# Predictions of a model fitted to DFT for known or invented materials (not calculations)

K9Li3Sb3AsO16 (space group Pmmn), Sn-on-As substitution
functional: ML-r2SCAN with HSE06 band edges
remark: further charges may be stable
ε(+/0) − Ev: 0.61 eV

MgZnGa2Al2Te2Se6 (space group C2), interstitial Zn
functional: ML-r2SCAN+rVV10 with HSE06 band edges
remark: further charges may be stable
ε(+/0) − Ev: 1.77 eV

CuVO3 (space group R-3), Mg on Cu's site
functional: ML-r2SCAN with HSE06 band edges
remark: further charges may be stable
ε(+/0) − Ev: 1.20 eV

In(SeO3)(OH) (space group P-1), interstitial H
functional: ML-r2SCAN with HSE06 band edges
remark: further charges may be stable
ε(+/0) − Ev: 3.27 eV

C4H10CdN6OS2 (space group P2/c), Cd on the O site
functional: ML-r2SCAN+rVV10 with HSE06 band edges
remark: further charges may be stable
ε(+/0) − Ev: 2.05 eV

LiCa2TcN4 (space group P2_1/m), interstitial Ca
functional: ML-r2SCAN with HSE06 band edges
remark: further charges may be stable
ε(+/0) − Ev: 2.45 eV

lanthanum tantalate (LaTaO4) (space group P2_1/c), W-on-Ta substitution
functional: ML-DD-RSH-CAM
remark: further charges may be stable
ε(+/0) − Ev: 4.20 eV

Zn11Al14O32 (space group C2), O vacancy
functional: ML-r2SCAN with HSE06 band edges
remark: further charges may be stable
ε(+/0) − Ev: 2.74 eV

C6H4O2NBr (space group P-1), H vacancy
functional: ML-r2SCAN+rVV10 with HSE06 band edges
remark: further charges may be stable
ε(+/0) − Ev: 0.77 eV

LiBe2AlS4 (space group Pc), interstitial S
functional: ML-r2SCAN with HSE06 band edges
remark: further charges may be stable
ε(+/0) − Ev: 0.90 eV

Sr6ScN5 (space group P6_3/mcm), N vacancy
functional: ML-r2SCAN with HSE06 band edges
remark: further charges may be stable
ε(+/0) − Ev: 1.53 eV

KLi2BO3 (space group Pmmn), N-on-O substitution
functional: ML-r2SCAN with HSE06 band edges
remark: further charges may be stable
ε(+/0) − Ev: 0.24 eV

Be4Te3Se (space group P-4m2), Mg on Be's site
functional: ML-HSE06
remark: further charges may be stable
ε(+/0) − Ev: 0.01 eV

C-type lutetia, Cl-on-O substitution
functional: ML-HSE06
remark: further charges may be stable
ε(+/0) − Ev: 4.88 eV

ordered In0.5Al0.5Sb0.125As0.875 (space group P222_1), As vacancy
functional: ML-DD-RSH-CAM
remark: further charges may be stable
ε(+/0) − Ev: 0.84 eV

Li4PaSe4 (space group C2/m), interstitial Li
functional: ML-r2SCAN with HSE06 band edges
remark: further charges may be stable
ε(+/0) − Ev: 2.09 eV